Approximate values: calculated results with some random noise added.

Here the metastable (1−/2−) double acceptor level below the conduction band for C on O's site next to Y on Hf's site in monoclinic HfO2 (P21/c) is given by approximate DFT-HSE06 as 2.16 eV.
According to approximate DFT-HSE06, the metastable (3+/2+) triple donor level below the conduction band for N on O's site next to a vacancy of O in monoclinic HfO2 (P21/c) equals 4.42 eV.
For reference, the approximate DFT-HSE06 metastable (2+/1+) double donor level below the conduction band for the complex formed by N replacing O and F replacing O in alpha-quartz germania (remark: F_O–N_O(+1) has rearranged away from the named sites) is about 4.8 eV.
Modelling C on O's site next to Mo on In's site in bixbyite In2O3 (Ia-3) (remark: a level of C_O–Mo_In may be missing) with approximate DFT-HSE06, one finds that the metastable (2+/1+) double donor level below the conduction band is about 1.4 eV.
The approximate DFT-HSE06 result for the metastable (0/1−) acceptor level below the conduction band of the complex formed by a N vacancy and C replacing B in c-boron nitride (remark: C_B–v_N can rearrange into a lower defect) is about 1.27 eV.
The approximate DFT-HSE06 data give the metastable (0/1−) acceptor level below the conduction band for the complex formed by an Al vacancy and Si replacing Al in rhombohedral LAO (R3̄c, rhombohedral) (remark: the host may rearrange around Si_Al–v_Al(0)) as 4.2 eV.
